Surrogate-model predictions

- Cu3Au(111)/LaAlO3(10−10) (rhombohedral perovskite type) stack: estimated r2SCAN+rVV10 (remark: this method failed a lab check: a work of adhesion's change between two substrates) work of separation W_sep 0.9 J/m²
- Pt(111)/TaN(10−11) (ε-TaN structure) stack: estimated r2SCAN+rVV10 (remark: this method has passed no lab check, and failed one on pairs that react) work of separation W_sep 4 J/m²
- LuIr2(110) on an AlP(110) substrate: estimated r2SCAN+rVV10 (remark: this method failed a lab check: work of separation) work of separation W_sep 3.2 J/m²
- Sb2Te2Se(0001) on a CaMg2N2(0001) substrate: estimated r2SCAN+rVV10 work of separation W_sep 0.5 J/m²
- Pm-3m VRh3(100) on Fm-3m ThP(100): estimated r2SCAN+rVV10 work of separation W_sep 3.3 J/m²
- TaTe2(20-1) on a Hf5Si3(10-11) substrate: estimated r2SCAN+rVV10 work of separation W_sep 1.6 J/m²
- Pt3Ge(112) on a BaSiN2(010) substrate: estimated r2SCAN+rVV10 (remark: this method failed a lab check: work of separation) work of separation W_sep 1.5 J/m²
- Si3Ge(110) [diamond structure (100)] on a ThOS(001) substrate: estimated r2SCAN+rVV10 work of separation W_sep 1.1 J/m²
- Mo3Ge(110) on a GaPO4(10-12) substrate: estimated r2SCAN+rVV10 (remark: this method failed a lab check: work of separation) work of separation W_sep 2.6 J/m²
- Fm-3m Au(111) on Fm-3m Pb(111): estimated r2SCAN+rVV10 work of separation W_sep 1.7 J/m²
- Cu3Al(021) on a K(110) substrate: estimated r2SCAN+rVV10 work of separation W_sep 1.1 J/m²
- TaN(10-10) (P-6m2) on a Ho(10-10) substrate: estimated r2SCAN+rVV10 work of separation W_sep 3.3 J/m²
- PtO2(110) on a Ga2Se3(010) substrate: estimated r2SCAN+rVV10 work of separation W_sep 1.3 J/m²
- Ag2F(01-11) on a FeAl3Si2(001) substrate: estimated r2SCAN+rVV10 work of separation W_sep 2.5 J/m²
- Cmcm YGe(010) on Pnma CsPbBr3(010): estimated r2SCAN+rVV10 (remark: this method failed a lab check: work of separation) work of separation W_sep 1.1 J/m²
- cubic La(100) on a HfW2(110) substrate: estimated r2SCAN+rVV10 work of separation W_sep 3.3 J/m²
- bcc W(100) on a Li2S(110) substrate: estimated r2SCAN+rVV10 (remark: this method failed a lab check: work of separation) work of separation W_sep 1.4 J/m²
- CoB(210) on a SrZnF4(001) substrate: estimated r2SCAN+rVV10 (remark: this method failed a lab check: work of separation) work of separation W_sep 0.7 J/m²
- TmAu(111) on a cubic C(111) substrate: estimated r2SCAN+rVV10 (remark: this method failed a lab check: work of separation) work of separation W_sep 3.3 J/m²
- monoclinic HfO2(10-1) on a BaPbO3(001) substrate: estimated r2SCAN+rVV10 work of separation W_sep 2.1 J/m²
- AlTi4N3(0001) on a ScS(100) substrate: estimated r2SCAN+rVV10 work of separation W_sep 2.4 J/m²
- TiN(001)/V2O5(001) (shcherbinaite type) stack: estimated r2SCAN+rVV10 (remark: this method failed a lab check: a work of adhesion's change between two substrates) work of separation W_sep 1.3 J/m²
- TiRu(110) on a Co2MnSn(111) substrate: estimated r2SCAN+rVV10 work of separation W_sep 4.5 J/m²
- I4/mcm Mo2B(001) on Pnma Sb2S3(100): estimated r2SCAN+rVV10 (remark: this method failed a lab check: work of separation) work of separation W_sep 2.9 J/m²